Read every value below as a machine-learned estimate of what the stated method would give, not as a calculation or measurement. Some random noise has been added.

What does estimated HSE06 give for the interstitial trapping energy of a vacancy decorated with four Ga on adjacent substitutional sites in Ge with an extra Ag atom between lattice sites attached (remark: all defects neutral)? about 3.03 eV.
Next is the first-neighbour pair formed by the Al interstitial and the Zr-on-Ti substitution in anatase TiO2, where estimated HSE06 puts the pair stabilization energy (energy saved by combining two neutral defects into a neutral complex) at about 0.7 eV.
Note on the first-neighbour pair formed by one Se atom in place of a host O atom and a single Ge atom replacing Zr in ZrO2: complex binding energy (sum of the two neutral formation energies minus that of the neutral pair) with estimated HSE06 is 1.4 eV.
The estimated r2SCAN functional places the interfacial work of separation for an overlayer of Sn(100) on Co-ended CoSi(111) (FeSi structure) with 8.3 atoms of Ti per square nanometre at the buried interface (remark: not checked against measurements) at 2.4 J/m².
Based on estimated HSE06, the pairwise binding energy for the 1NN complex of Al at an interstitial site with Al substituting for Cu in Cu2O (Pn-3m) (remark: all defects neutral) is estimated at 1.9 eV.
We report the estimated HSE06 defect-pair binding energy (all species neutral, positive for attraction) for the nearest-neighbour configuration of Si at a site normally held by N and one Cl atom in place of a host N atom in wurtzite AlN as about 3.4 eV.
For the interfacial segregation energy for an interstitial Co atom sitting between the Ta5Si3 film and the Ge(001) surface (remark: an idealized interface), the estimated r2SCAN value is -2.3 eV.
The value we adopt for the estimated r2SCAN relaxed interfacial work of separation of a layer of Mo(110) on a substrate of Co-ended CoSi(111) (FeSi structure) with F impurities at 6.0e14 cm⁻² sandwiched between them (remark: not checked against measurements) is 1.15 J/m2.
The estimated r2SCAN work of separation (relaxed, with the impurity staying on whichever surface gives the lower energy) for Fe(110) in contact with MnP-type NiGe(011) across an interface containing Cl at a dose of 7.5e14 cm^-2 (remark: not checked against measurements) is 0.0 J/m2.
